# Estimates from a network trained on simulations for known or invented materials (not simulated directly)

ML-DFT (r2SCAN) gives CeNi2Ge2 (I4/mmm) a fractional change in magnetic moment per fractional change in volume of 1.9.